Estimates for ideal, clean interfaces

Task: estimate the ML-predicted r²SCAN+rVV10 result for rhombohedral HgIn(10-14) deposited on monoclinic Co2Al9(001).
Answer: work per unit area to separate the interface into two free surfaces 1.7 J/m2

Task: estimate the ML-predicted r²SCAN+rVV10 result for I4/mmm MoSi2(110) on P63/mmc Zn(10-10).
Answer: work per unit area to separate the interface into two free surfaces 2.5 J/m2

Q: What does ML-predicted r²SCAN+rVV10 give for cubic ScPt3(100) deposited on full-Heusler Co2FeAl(100)?
A: The work per unit area to separate the interface into two free surfaces is 5.2 J/m2.

Q: What does ML-predicted r²SCAN+rVV10 give for P63/mmc Zr(10-11) on P63/mmc Co(0001)?
A: The work per unit area to separate the interface into two free surfaces is 4.3 J/m2.